Values estimated by a neural network for real and hypothetical materials (not first-principles results)

We ran ML-r2SCAN+rVV10 on Al2CTe4 (space group C2/m) and found that its lattice contribution to the thermal conductivity at 300 K (directional average, single isotope per element, r2SCAN + BTE) is 4 W m-1 K-1.

We ran ML-r2SCAN meta-GGA on Ca3Sn2Pb9O16 (space group P2_1) and found that its lattice contribution to the thermal conductivity at 300 K (directional average, single isotope per element, r2SCAN + BTE) is 1.4 W m-1 K-1.

When Tl3SbS3 (space group R3m) (at 300 K) is calculated with ML-r2SCAN+rVV10, the κ_lat without phonon-isotope scattering is 0.5 W m-1 K-1.

We ran ML-r2SCAN meta-GGA on Ba2NiO2F2 (space group I4/mmm) (at T = 300 K) and found that its κ_lat without phonon-isotope scattering is 4 W m-1 K-1.

When Ga4Ti3O12 (space group C2/m) (temperature: 300) is calculated with ML-r2SCAN meta-GGA, the lattice contribution to the thermal conductivity at 300 K (directional average, single isotope per element, r2SCAN + BTE) is 5 W m-1 K-1.

When Cd2Ni3Ag4O7 (space group Pnma) (at T = 300 K) is calculated with ML-r2SCAN meta-GGA, the κ_lat without phonon-isotope scattering is 3.2 W m-1 K-1.

We ran ML-r2SCAN meta-GGA on Na7Gd4Al7Te21 (space group Pbcm) and found that its lattice contribution to the thermal conductivity at 300 K (directional average, single isotope per element, r2SCAN + BTE) is 0.5 W m-1 K-1.

When Pb16RhTi15O48 (space group I4mm) (at T = 300 K) is calculated with ML-r2SCAN meta-GGA, the κ_lat without phonon-isotope scattering is 2.2 W m-1 K-1.

When Ba4Ca2Sb2O11 (space group C2/m) (at 300 K) is calculated with ML-r2SCAN meta-GGA, the κ_lat without phonon-isotope scattering is 1.5 W m-1 K-1.

When ordered RuTe0.5S1.5 (space group P2_1) is calculated with ML-r2SCAN+rVV10, the lattice contribution to the thermal conductivity at 300 K (directional average, single isotope per element, r2SCAN + BTE) is 19 W m-1 K-1.

When Fr4PuO5 (space group I4) (at T = 300 K) is calculated with ML-r2SCAN+U, the κ_lat without phonon-isotope scattering is 1.0 W m-1 K-1.

We ran ML-r2SCAN meta-GGA on ordered Na0.5Li0.5B6C (space group Imma) (at T = 300 K) and found that its κ_lat without phonon-isotope scattering is 26 W m-1 K-1.

We ran ML-r2SCAN meta-GGA on LuInO3 (space group P6_3cm) (at T = 300 K) and found that its κ_lat without phonon-isotope scattering is 9 W m-1 K-1.

We ran ML-r2SCAN meta-GGA on ScIn2B3O9 (space group P6_3cm) (temperature: 300) and found that its lattice contribution to the thermal conductivity at 300 K (directional average, single isotope per element, r2SCAN + BTE) is 8 W m-1 K-1.

When Tl3Sc2PuS6 (space group C2/m) is calculated with ML-r2SCAN+rVV10, the lattice contribution to the thermal conductivity at 300 K (directional average, single isotope per element, r2SCAN + BTE) is 1.3 W m-1 K-1.

We ran ML-r2SCAN meta-GGA on Ba3BiN (space group P6_3/mmc) and found that its lattice contribution to the thermal conductivity at 300 K (directional average, single isotope per element, r2SCAN + BTE) is 1.3 W m-1 K-1.

We ran ML-r2SCAN+rVV10 on Al27AsP26 (space group F-43m) (at 300 K) and found that its κ_lat without phonon-isotope scattering is 59 W m-1 K-1.

When CaTl3SbF14 (space group P1) (at 300 K) is calculated with ML-r2SCAN meta-GGA, the κ_lat without phonon-isotope scattering is 0.6 W m-1 K-1.

When stannite-type Cu2MgSnSe4 is calculated with ML-r2SCAN+rVV10, the lattice contribution to the thermal conductivity at 300 K (directional average, single isotope per element, r2SCAN + BTE) is 5 W m-1 K-1.

We ran ML-r2SCAN meta-GGA on MgZn3Te4 (space group P1) (temperature: 300) and found that its lattice contribution to the thermal conductivity at 300 K (directional average, single isotope per element, r2SCAN + BTE) is 12 W m-1 K-1.

We ran ML-r2SCAN+rVV10 on Rb4Np3PuS8 (space group R-3m) and found that its lattice contribution to the thermal conductivity at 300 K (directional average, single isotope per element, r2SCAN + BTE) is 3.1 W m-1 K-1.

When AcYH2O4 (space group C2) (at 300 K) is calculated with ML-r2SCAN+U, the κ_lat without phonon-isotope scattering is 5 W m-1 K-1.

We ran ML-r2SCAN+rVV10 on ZnGaSbS (space group R3m) and found that its lattice contribution to the thermal conductivity at 300 K (directional average, single isotope per element, r2SCAN + BTE) is 11 W m-1 K-1.

When CNAS (Ca3Al3NbSi2O14) is calculated with ML-r2SCAN meta-GGA, the lattice contribution to the thermal conductivity at 300 K (directional average, single isotope per element, r2SCAN + BTE) is 1.7 W m-1 K-1.

When KNa3TiRh4C3O16 (space group Pmmn) is calculated with ML-r2SCAN meta-GGA, the lattice contribution to the thermal conductivity at 300 K (directional average, single isotope per element, r2SCAN + BTE) is 2.4 W m-1 K-1.

We ran ML-r2SCAN meta-GGA on Mg2TiO4 (space group C2/m) (at 300 K) and found that its κ_lat without phonon-isotope scattering is 9 W m-1 K-1.

When SrCdAsF (space group P4/nmm) (at T = 300 K) is calculated with ML-r2SCAN meta-GGA, the κ_lat without phonon-isotope scattering is 2.7 W m-1 K-1.

When ordered Mg0.8Cd0.2Se (space group R3m) is calculated with ML-r2SCAN+rVV10, the lattice contribution to the thermal conductivity at 300 K (directional average, single isotope per element, r2SCAN + BTE) is 10 W m-1 K-1.

When MgThWO6 (space group P-31c) (at T = 300 K) is calculated with ML-r2SCAN meta-GGA, the κ_lat without phonon-isotope scattering is 4 W m-1 K-1.

When Ba4Sr2PdS8 (space group P2_1/c) (at T = 300 K) is calculated with ML-r2SCAN+rVV10, the κ_lat without phonon-isotope scattering is 1.5 W m-1 K-1.

When Lu2ZrO5 (space group C2/m) (temperature: 300) is calculated with ML-r2SCAN meta-GGA, the lattice contribution to the thermal conductivity at 300 K (directional average, single isotope per element, r2SCAN + BTE) is 3 W m-1 K-1.

When CsCaScF6 (space group Imma) (at T = 300 K) is calculated with ML-r2SCAN meta-GGA, the κ_lat without phonon-isotope scattering is 1.1 W m-1 K-1.